TiSi5C6 in P3m1, interstitial Co by an ML model of the study of a defect (r²SCAN+rVV10, against HSE06's band edges) (remark: further charges may be stable) => defect's formation energy in mid-gap, under the growth that favours it 3.9 eV
Ta3La/a-SiO2 by ML-r2SCAN meta-GGA (remark: a learned potential made the glass) => unrelaxed work of separation 2.1 J/m²
Zn17Zr17TaN36 in Cm by ML-r2SCAN meta-GGA => phonon-limited resistivity at 300 K 90 μΩ cm
Sr4NpCo2MoO12 in P2_1/c, monoclinic by ML-r²SCAN+U => hole mass 5 m_e
BaCr3S4 in Pmn2_1, orthorhombic, (010) facet by ML-r2SCAN meta-GGA => ionization energy 3.9 eV
amorphous As37Ge13Se50 by ML-HSE06 hybrid DFT (remark: a learned potential made the glass) => estimated gap without tail states 2.1 eV
non-crystalline Ge0.31Si0.12S0.57 by ML-HSE06 hybrid DFT (remark: a learned potential made the glass) => estimated gap without tail states 2.6 eV
BaSrReO3 in P6_3/mmc, hexagonal by ML-r2SCAN meta-GGA => energy of formation -2.3 eV/atom
LiTb3NbOsO10 in P-1, triclinic by ML-r2SCAN meta-GGA => shear modulus 72 GPa
AgCrP2Se6 in C2/c, (11-1) surface, from the bulk band edges by ML-HSE06 hybrid DFT => ionization energy 5.9 eV
K in Co at 900 K by ML-r2SCAN meta-GGA => free energy of segregation to grain boundaries -1.8 eV
BeGa4Te7 in Pmn2_1, orthorhombic by ML-r²SCAN+rVV10 => mean electron mass 0.4 m_e
monolayer α-In2Se3 (octahedral In down) on W(110) by ML-r²SCAN+rVV10 => unrelaxed work of separation 5.2 J/m²
Y2Si3 in Cmcm, (010) surface by ML-r2SCAN meta-GGA => work function 2.7 eV
TiRhMo6 in Amm2, orthorhombic by ML-r2SCAN meta-GGA => estimated band gap 0.0 eV
Sc5B6 in Cmmm, orthorhombic, V_B migration, path: the easiest by ML-r²SCAN on a learned potential's paths => migration barrier 1.8 eV
AuCu3 on AlGaSb2(110) by ML-r²SCAN with HSE06 band edges (remark: this method failed a lab check) => electron barrier 0.5 eV
CdSe in P6_3mc, hexagonal, Se_Cd, growth conditions most conducive to defect formation by ML-r²SCAN+rVV10 with HSE06 band edges (remark: further charges may be stable) => formation energy with Fermi level in mid gap 1.5 eV
SrGd2O4 in C2/m, monoclinic by ML-r²SCAN and r²SCAN+rVV10 => static permittivity 18
SrTaO2N in Ima2 by ML-r2SCAN meta-GGA => estimated band gap 1.4 eV
Ba6N3HBr2 in P-3m1, trigonal, V_Br migration, ion charge: 2, path: the easiest by ML-r²SCAN on a learned potential's paths => migration barrier 1.2 eV
Mg2CoNi3As3 in Pnma, orthorhombic, (010) facet by an ML model of the study of adsorption in HSE06 (starting from r²SCAN's structures) => adsorption energy of OH by HSE06 -0.9 eV
Sr2AlSiGeN5 in P-1, triclinic by ML-r²SCAN+rVV10 => hole mass 1.8 m_e
Sn(OH)Br in P3_1, trigonal by ML-r²SCAN+rVV10 => estimated band gap 2.8 eV
Ruddlesden-Popper Ca3Ti2O7, Al_Ti by ML-r²SCAN with HSE06 band edges (remark: further charges may be stable) => transition level above valence band (0/-1) 1.0 eV
Rb5TbO4 in Pmmn, orthorhombic by ML-DD-RSH-CAM with spin-orbit coupling (remark: 4f levels left out) => estimated band gap 5.1 eV
Ta4H3BC12O12 in Cm, monoclinic by ML-r²SCAN+rVV10 => hole mass 4 m_e
W in Pm-3n, dilute Hf solute by ML-r2SCAN meta-GGA => heat of solution from its element 0.2 eV
non-crystalline Ge0.17Sb0.05Te0.78 by ML-r²SCAN with HSE06's shift (remark: a learned potential made the glass; this method failed a lab check) => estimated Tauc gap 0.6 eV
amorphous Se58Al42 oxynitride with 27% N by ML-r²SCAN+rVV10 (remark: a learned potential made the glass) => formation energy -1.6 eV/atom
Zr3AlN(010)/Au(111) stack by ML-r²SCAN+rVV10 (remark: this method failed a lab check) => work of separation 4.0 J/m²
ScTi6TaN8 in Fm-3m, (100) surface by ML-r2SCAN meta-GGA => surface energy 1.5 J/m2